Formula & Symmetry & System & Functional & Remark & (+1/0) donor level above the valence band [eV] \\
\hline
monoclinic Ba$_{6}$AcScSb$_{6}$ & Cc & Sb monovacancy & ML-HSE06 & further charges may be stable & 1.15 \\